Estimates from a network trained on simulations for materials that may not exist (not first-principles results)

Compound; Symmetry; Case; Functional; Remark; Result
amorphous Ge35P17Se48 (at.%); -; -; ML-r²SCAN; a learned potential made the glass; εs 14.2
Cd3Mn2O7; Cmc21; -; ML-r2SCAN+U; -; shear elastic modulus 74 GPa
platinum tetrafluoride (PtF4); Fdd2; S-for-F substitution; ML-DD-RSH-CAM; further charges may be stable; ε(-1/0) − Ev 4.52 eV
Rb6Tl6V6S7O14; Pmma; -; ML-r²SCAN; -; heat of formation -1.85 eV per atom
a-SiO2/a-HfO2 heterostructure with a ternary oxide interlayer of 75 cation% Mo and 25 cation% Ce; -; -; ML-r²SCAN; "a learned potential made the glass; this method failed a lab check; the HfO2 is largely crystalline"; Vth shift -0.395 V
amorphous (Y2O3)0.37(GeO2)0.63; -; -; ML-r²SCAN; a learned potential made the glass; formation energy E_f -2.96 eV per atom
ML ZrS2 on a Rh(111) electrode; -; -; ML-r2SCAN+rVV10 with HSE06 band edges; this method failed a lab check; Schottky barrier height for electrons 0.64 eV
ZrPdAu8; Cm; (11-2) surface; ML-r²SCAN; -; electron work function 4.90 eV
Sc3Ag4Pt4; Immm; (001) surface; ML-r²SCAN; -; surface energy γ 1.16 J/m^2
Hf2ZnIr9; P4/mmm; -; ML-r²SCAN; -; bulk modulus K 293 GPa
In0.1875Al0.0625Ga0.75As/ZnTe0.25S0.75, coherently strained to (110)-oriented In0.77Ga0.23P; -; -; ML-HSE06 with spin–orbit coupling; this method failed a lab check; valence band lineup (In0.1875Al0.0625Ga0.75As measured from ZnS0.75Te0.25) 0.60 eV
Ba2Nb5Ru8O23; F-43m; -; ML-r²SCAN; -; estimated energy band gap 0.00 eV